Estimates for ideal, clean interfaces

ML-estimated r2SCAN+rVV10 predicts that a cubic AuZn (110)/TiO2 (110) (P4_2/mnm) junction (remark: this method failed a lab check: work of separation) has an interfacial work of separation of 0.85 J/m2. ML-estimated r2SCAN+rVV10 gives Pm-3m BaSnO3(100) on Pnma SrHfO3(010) an interfacial work of separation of 3.12 J/m2. ML-estimated r2SCAN+rVV10 predicts that an orthorhombic Ir3Si4 (100)/rhombohedral RbHoSe2 (0001) junction (remark: this method failed a lab check: work of separation) has an interfacial work of separation of 0.33 J/m2. ML-estimated r2SCAN+rVV10 predicts that a cubic perovskite KTaO3 (110)/tetragonal CuAlSe2 (110) junction has an interfacial work of separation of 1.31 J/m2. ML-estimated r2SCAN+rVV10 gives a rhombohedral CdCl2 (0001)/rhombohedral GeSb2Te4 (0001) junction an interfacial work of separation of 0.2 J/m2. ML-estimated r2SCAN+rVV10 predicts that a β-Co (110)/tetragonal ZrSiSe (001) junction has an interfacial work of separation of 1.46 J/m2. ML-estimated r2SCAN+rVV10 gives an orthorhombic Ta5B6 (010)/rhombohedral NaInSe2 (11-20) junction (remark: this method failed a lab check: work of separation) an interfacial work of separation of 1.49 J/m2. ML-estimated r2SCAN+rVV10 gives a cubic YbHg (110)/tetragonal K2PdCl4 (001) junction (remark: this method failed a lab check: work of separation) an interfacial work of separation of 1.68 J/m2. ML-estimated r2SCAN+rVV10 predicts that a Fe (110) coating on WC-terminated W2C (110) (remark: this method has passed no lab check, and failed one on pairs that react) has an interfacial work of separation of 4.43 J/m2. ML-estimated r2SCAN+rVV10 gives Cmcm YGe3(010) on P63/mmc Cd(0001) an interfacial work of separation of 1.65 J/m2. ML-estimated r2SCAN+rVV10 gives a trigonal SrMg2As2 (0001)/orthorhombic BaZnOS (010) junction an interfacial work of separation of 0.54 J/m2. ML-estimated r2SCAN+rVV10 gives a WC-type ZrTe (10-10)/orthorhombic Cs2S3 (010) junction (remark: this method failed a lab check: work of separation) an interfacial work of separation of 0.29 J/m2. ML-estimated r2SCAN+rVV10 gives a tetragonal Ta2Se (001)/hexagonal Tm (10-10) junction an interfacial work of separation of 1.66 J/m2. ML-estimated r2SCAN+rVV10 gives Im-3m Cr(111) on P4/mmm FePt(101) an interfacial work of separation of 4.16 J/m2. ML-estimated r2SCAN+rVV10 predicts that Pmmn Cu3Al(100) on P6/mmm AlB2(0001) has an interfacial work of separation of 2.81 J/m2. ML-estimated r2SCAN+rVV10 predicts that a face-centered cubic Pt (100)/triclinic Nb2Se9 (001) junction (remark: this method failed a lab check: work of separation) has an interfacial work of separation of 1.84 J/m2.